GaSO3Cl2F [P-1, no. 2] by ML-HSE06 hybrid DFT => estimated band gap 6.12 eV
Ti7SiO16 [P2, no. 3] by ML-HSE06 hybrid DFT => estimated band gap 3.82 eV
Gd2ICl5 [Pm, no. 6] by ML-r2SCAN meta-GGA => electronic permittivity by r2SCAN 3.72
iron aluminum oxide FeAlO3 [Pm-3m, no. 221], V_O migration, ion charge: -2, path: the easiest by ML-HSE06 on a learned potential's paths => migration barrier 0.83 eV